Formula & Theory & Remark & Mass density [g/cm^3] \\
\hline
amorphous Si73Zr18B9 oxide & ML-r²SCAN+rVV10 & a learned potential made the glass & 2.7 \\
B9Si11Zr80 metallic glass & ML-r2SCAN & a learned potential made the glass & 6.2 \\
amorphous Al58B42 oxynitride with 10% N & ML-r²SCAN+rVV10 & a learned potential made the glass & 2.7 \\
amorphous Zr95La5 oxide & ML-r²SCAN+rVV10 & a learned potential made the glass & 5.6 \\
amorphous Al70Nb26Hf4 oxide & ML-r²SCAN+rVV10 & a learned potential made the glass & 4.1 \\
amorphous B64Y16Mg15Nb5 oxide & ML-r²SCAN+rVV10 & a learned potential made the glass & 3.1 \\
a-Ba0.33La0.31Al0.32Si0.04O1.355 & ML-r²SCAN+rVV10 & a learned potential made the glass & 5.0 \\
amorphous Ga34Te14As52 & ML-r²SCAN+rVV10 & a learned potential made the glass & 5.2 \\
a-Hf0.57Sr0.36Ti0.07O1.64 & ML-r²SCAN+rVV10 & a learned potential made the glass & 7.1 \\
a-Al19Ga30Ge51 & ML-r²SCAN+rVV10 & a learned potential made the glass & 5.1 \\
B31Fe48Ta21 metallic glass & ML-r2SCAN & a learned potential made the glass & 10.3 \\
a-Zn0.71Al0.23In0.06O1.145 & ML-r²SCAN+rVV10 & a learned potential made the glass & 5.0 \\
B7Co88Zn5 metallic glass & ML-r2SCAN & a learned potential made the glass & 8.7 \\
a-Si0.9Al0.1OxNy (N/(N+O) = 0.38) & ML-r²SCAN+rVV10 & a learned potential made the glass & 2.7 \\
a-Ti0.53Al0.29Zr0.18O1.855 & ML-r²SCAN+rVV10 & a learned potential made the glass & 4.1 \\
amorphous Nb44Ti38Mo18 oxide & ML-r²SCAN+rVV10 & a learned potential made the glass & 4.3 \\